Surrogate-model predictions

According to estimated HSE06 hybrid DFT, antisite N on the O sublattice next to vanadium in an interstitial position in sinoite (Si₂N₂O) (remark: shallow levels aren't counted) has a (−/0) defect level above the top of the valence band of 5.41 eV. According to estimated HSE06 hybrid DFT, Cd incorporated on the Si sublattice next to Mg incorporated on the Hf sublattice in zircon-type HfSiO₄ (remark: shallow levels aren't counted) has a (4−/3−) defect level above the top of the valence band of 2.99 eV. At the ML-estimated HSE06 hybrid DFT level, Nb incorporated on the Si sublattice next to Sc incorporated on the Si sublattice in β-Si₃N₄ [P6₃/m, no. 176] (remark: shallow levels aren't counted) shows a (−/0) defect level above the top of the valence band of 3.75 eV. According to estimated HSE06 hybrid DFT, Cl incorporated on the N sublattice next to Ta incorporated on the Ga sublattice in α-GaN (remark: shallow levels aren't counted) has a (+/2+) defect level above the top of the valence band of 2.96 eV. According to estimated HSE06 hybrid DFT, As incorporated on the Si sublattice next to Cu in an interstitial position in zinc-blende Si₀.₅Ge₀.₅ (atomically ordered alloy) (remark: shallow levels aren't counted) has a (0/2+) defect level above the top of the valence band of 0.59 eV. At the estimated HSE06 hybrid DFT level, Y incorporated on the Hf sublattice next to K in an interstitial position in o-HfO₂ [Pca2₁, no. 29] (remark: shallow levels aren't counted) shows a (2−/0) defect level above the top of the valence band of 5.75 eV. At the ML-estimated HSE06 hybrid DFT level, As incorporated on the Ga sublattice next to Ca incorporated on the Ga sublattice in β-Ga₂O₃ [C2/m, no. 12] (remark: shallow levels aren't counted) shows a (−/+) defect level above the top of the valence band of 3.32 eV. At the estimated HSE06 hybrid DFT level, Nb incorporated on the La sublattice next to Sr incorporated on the La sublattice in rhombohedral LaAlO₃ [R3̄c, no. 167] (remark: shallow levels aren't counted) shows a (0/+) defect level above the top of the valence band of 3.22 eV. At the ML-predicted HSE06 hybrid DFT level, a substitutional Ga impurity next to a substitutional Sn impurity in C [Fd3̄m, no. 227] (remark: shallow levels aren't counted) shows a (−/0) defect level above the top of the valence band of 3.44 eV. At the surrogate HSE06 hybrid DFT level, Ga incorporated on the La sublattice next to S incorporated on the O sublattice in hexagonal La₂O₃ [P3̄m1, no. 164] (remark: shallow levels aren't counted) shows a (6+/8+) defect level above the top of the valence band of 0.44 eV. According to ML-predicted HSE06 hybrid DFT, Ba incorporated on the Ti sublattice next to H in an interstitial position in anatase (TiO₂) (remark: shallow levels aren't counted) has a (+/2+) defect level above the top of the valence band of 0.85 eV. At the ML-HSE06 hybrid DFT level, F on O's site next to interstitial C in tetragonal SrTiO3 [I4/mcm] (remark: shallow levels aren't counted) shows a (0/+) defect level above the top of the valence band of 3.01 eV. According to ML-predicted HSE06 hybrid DFT, interstitial Cr next to interstitial Zr in monoclinic ZrO2 [P21/c] (remark: shallow levels aren't counted) has a (5+/6+) defect level above the top of the valence band of 2.13 eV. At the ML-predicted HSE06 hybrid DFT level, Si incorporated on the Ga sublattice next to Te incorporated on the O sublattice in InGaZnO₄ [P2/m, no. 10] (atomically ordered alloy) (remark: shallow levels aren't counted) shows a (+/3+) defect level above the top of the valence band of 0.77 eV. According to ML-estimated HSE06 hybrid DFT, Ta incorporated on the Al sublattice next to Fe in an interstitial position in wurtzite AlN (remark: shallow levels aren't counted) has a (0/+) defect level above the top of the valence band of 4.19 eV. At the ML-HSE06 hybrid DFT level, Mo on Ce's site next to interstitial Ni in ceria (CeO2) [Fm-3m] (remark: shallow levels aren't counted) shows a (0/+) defect level above the top of the valence band of 2.76 eV. According to estimated HSE06 hybrid DFT, Ru incorporated on the Si sublattice next to vanadium incorporated on the Si sublattice in 4H-SiC (remark: shallow levels aren't counted) has a (+/2+) defect level above the top of the valence band of 0.61 eV. At the ML-HSE06 hybrid DFT level, Sr incorporated on the Zn sublattice next to a vacancy on the Te sublattice in sphalerite ZnTe (remark: shallow levels aren't counted) shows a (0/2+) defect level above the top of the valence band of 1.02 eV. At the ML-HSE06 hybrid DFT level, Sb incorporated on the Sn sublattice next to C in an interstitial position in tetragonal rutile SnO₂ (remark: shallow levels aren't counted) shows a (3+/5+) defect level above the top of the valence band of 1.18 eV. According to ML-HSE06 hybrid DFT, S incorporated on the O sublattice next to Sr incorporated on the Al sublattice in α-Al₂O₃ [R3̄c, no. 167] (remark: shallow levels aren't counted) has a (−/0) defect level above the top of the valence band of 2.59 eV. According to ML-HSE06 hybrid DFT, a substitutional N impurity next to a substitutional Pd impurity in diamond cubic Si (remark: shallow levels aren't counted) has a (0/+) defect level above the top of the valence band of 0.42 eV. According to ML-estimated HSE06 hybrid DFT, B on Si's site next to Sc on Si's site in α-quartz SiO2 [P3221] (remark: shallow levels aren't counted) has a (−/0) defect level above the top of the valence band of 1.93 eV. According to surrogate HSE06 hybrid DFT, F incorporated on the O sublattice next to Ge incorporated on the Zr sublattice in ordered Hf₀.₅Zr₀.₅O₂ [Pc, no. 7] (atomically ordered alloy) (remark: shallow levels aren't counted) has a (−/+) defect level above the top of the valence band of 3.96 eV. At the surrogate HSE06 hybrid DFT level, Ge incorporated on the Si sublattice next to C in an interstitial position in zircon (ZrSiO₄) (remark: shallow levels aren't counted) shows a (+/2+) defect level above the top of the valence band of 2.91 eV. At the ML-predicted HSE06 hybrid DFT level, Sr incorporated on the B sublattice next to Sr incorporated on the B sublattice in BN [F4̄3m, no. 216] (remark: shallow levels aren't counted) shows a (2−/−) defect level above the top of the valence band of 2.94 eV. At the surrogate HSE06 hybrid DFT level, a substitutional Sb impurity next to Cu in an interstitial position in diamond-cubic Ge (remark: shallow levels aren't counted) shows a (0/2+) defect level above the top of the valence band of 0.64 eV. At the ML-predicted HSE06 hybrid DFT level, Cl incorporated on the F sublattice next to Ga incorporated on the Ca sublattice in cubic CaF₂ (remark: shallow levels aren't counted) shows a (2+/3+) defect level above the top of the valence band of 0.75 eV. At the estimated HSE06 hybrid DFT level, Re incorporated on the Mg sublattice next to a vacancy on the Mg sublattice in rock-salt MgO (remark: shallow levels aren't counted) shows a (0/+) defect level above the top of the valence band of 2.94 eV. According to ML-estimated HSE06 hybrid DFT, C in an interstitial position next to Cu in an interstitial position in quartz-type GeO₂ (remark: shallow levels aren't counted) has a (−/0) defect level above the top of the valence band of 4.15 eV. According to ML-predicted HSE06 hybrid DFT, Ag incorporated on the Zn sublattice next to vanadium in an interstitial position in B4 ZnO (remark: shallow levels aren't counted) has a (0/+) defect level above the top of the valence band of 2.34 eV. At the estimated HSE06 hybrid DFT level, Mg incorporated on the B sublattice next to Sr incorporated on the B sublattice in cubic BAs (remark: shallow levels aren't counted) shows a (2−/−) defect level above the top of the valence band of 1.36 eV. According to surrogate HSE06 hybrid DFT, As incorporated on the Sc sublattice next to Na incorporated on the Sc sublattice in bixbyite Sc₂O₃ (remark: shallow levels aren't counted) has a (2−/0) defect level above the top of the valence band of 3.42 eV.